formula	symmetry	case	method	remark	result
Pt(110) grown on BaPdS2(110)	-	-	ML-r²SCAN+rVV10	this method failed a lab check	interface separation energy 1.9 J/m^2
MnGeO3 (manganese metagermanate)	P-1, triclinic	Mn vacancy migration, ion charge: 2, path: the easiest	ML-r²SCAN+U on a learned potential's paths	-	activation energy for migration 1.0 eV
amorphous Ge42In21Se37	-	-	ML-r²SCAN+rVV10	a learned potential made the glass	formation energy E_f -0.2 eV/atom
HfSi on O-terminated diamond(110)	-	-	ML-r2SCAN meta-GGA	-	specific interface energy γi -2.9 J/m^2
interface of GaSb with GaSb0.5As0.5 (substrate: In0.1875Al0.8125Sb(001))	-	-	ML-HSE06 + SOC	this method failed a lab check	valence band step from the second layer to the first layer 0.0 eV
a-(HfO2)0.52(ZnO)0.48	-	-	ML-r2SCAN meta-GGA	a learned potential made the glass	static relative permittivity εr 17
β-gallia-type Ga2O3(010)/La(001) interface	-	-	ML-r²SCAN+rVV10	this method failed a lab check	work of interfacial separation per unit area 3.2 J/m^2
Na2HgGeS4	I-4, tetragonal	-	ML-r²SCAN and r²SCAN+rVV10	-	total (electronic + ionic) dielectric constant 10
amorphous Nb0.6Hf0.4O1.4N0.6/GaN heterojunction	-	-	ML-r²SCAN with hybrid band edges	a learned potential made the glass; this method failed a lab check	conduction band offset (insulator relative to the semiconductor) 0.2 eV
Mg2Cu/α-Ga2O3(11-20) interface	-	-	ML-r²SCAN with HSE06 band edges	this method failed a lab check	n-SBH 0.2 eV
CdZnS2	P-4m2, tetragonal	F_{S} center, in the growth that favours it most	ML-r²SCAN+rVV10 with HSE06 band edges	further charges may be stable	defect formation energy at mid-gap 0.7 eV
Sr2LaAlO5	Pbcm, orthorhombic	-	ML-HSE06 hybrid DFT	-	estimated band gap Eg 5.4 eV
a-Sn19Sb30Se51 (at.%)	-	-	ML-r²SCAN with HSE06's shift	a learned potential made the glass; this method failed a lab check	estimated Eg (Tauc) 0.8 eV
AgIn3P2Se2	P-4m2	(110) surface, from the bulk band edges	ML-HSE06 hybrid DFT	-	ionization potential 5.7 eV
interface of NaSbO3 with KSb0.5Nb0.5O3 (substrate: NdScO3(001))	-	-	an ML model of a dielectric-dependent hybrid + SOC	this method failed a lab check	conduction band step from the first layer to the second layer 1.7 eV
Cs2K4Be3Te6	P21, monoclinic	-	ML-r²SCAN+rVV10	-	hole effective mass mh* 2.1 m0
Ba3Sc4O9	R-3m, rhombohedral	N_{O} center, in the growth that favours it most	ML-r²SCAN with HSE06 band edges	further charges may be stable	defect formation energy at mid-gap 1.5 eV
Sc6RuBi2	P-62m	-	ML-r2SCAN meta-GGA	-	G 38 GPa
GeSe2 (germanium diselenide)	I-42d, tetragonal	N_{Ge} center	ML-r²SCAN+rVV10 with HSE06 band edges	further charges may be stable	(+1/0) charge transition level above the VBM 0.7 eV
Rb3NiAg5SnI2Cl15	Amm2	-	ML-r²SCAN+U+rVV10	-	estimated band gap Eg 0.0 eV
SrMg2Bi2(10-11)/CsO(011) heterointerface	-	-	ML-r²SCAN+rVV10 with HSE06 band edges	-	valence band step from the substrate to the film 0.3 eV
Fe(110) on B-ended Ta2B(001) (CuAl2 structure)	-	-	ML-r²SCAN+rVV10	this method failed a lab check	work of interfacial separation per unit area 5.0 J/m^2
Zn5Se4S	R3m, rhombohedral	Al_{Zn} center, in the growth that favours it most	ML-r²SCAN with HSE06 band edges	further charges may be stable	defect formation energy at mid-gap -0.2 eV
Pd(001) on CaWO4(112) (scheelite structure)	-	-	ML-r²SCAN+rVV10 with HSE06 band edges	-	n-SBH 1.9 eV